Estimates from a network trained on simulations for known or invented materials (not first-principles results):

crystal & symmetry & theory & remark & result \\
\hline
zirconium tin selenide (ZrSn₂Se₆) & R3̄m, rhombohedral & ML-r2SCAN+rVV10 & - & conduction-band effective mass 0.36 m_0 \\
Ni2In-type magnesium germanide & - & ML-r2SCAN+rVV10 & - & B_0 56 GPa \\
calcium zirconium selenide (Ca₆ZrSe₈) & Fm3̄m, cubic & ML-GW (G0W0@r2SCAN) & - & predicted band gap 3.35 eV \\
AgAuBaSiTe₄ & C2, monoclinic & ML-r2SCAN+rVV10 & - & formation energy from the elements -0.57 eV per atom \\
ZnAl₂Se₄(001) (I4̄) covered by K(100) (Im3̄m) & - & ML-r2SCAN+rVV10 & this method failed a lab check & work of separation W_sep 1.10 J/m2 \\
Zn2YGa2 & I4/mmm & ML-DFT (r2SCAN) & - & ω_p 5.26 eV \\
amorphous Si42Al33La25 oxynitride with 23% N & - & ML-hybrid DFT (HSE06) & a learned potential made the glass & predicted band gap including tail states 4.37 eV \\
InMn₂MoPd₄Sn₂ & R3m, rhombohedral & ML-DFT (r2SCAN) & - & ω_p 3.84 eV \\